Estimated by a model fitted to DFT

| Compound | Theory | Remark | Work of separation [J/m²] |
|---|---|---|---|
| P21/m HfTe3(001) on Pnnm FeP2(101) | ML-estimated r2SCAN+rVV10 | this method failed a lab check: work of separation | 0.89 |